# Approximate values from a learned model for known or invented materials (not calculations)

Calculations on NiTa₂O₆ (nickel tantalate) (Pbcn) (at 300 K) with ML-r²SCAN yield an isotopically pure κ_ph of 7 W/(m K). Calculations on N6 Ta2 Y3 (C2/m) with ML-r²SCAN yield a bulk modulus of 192 GPa.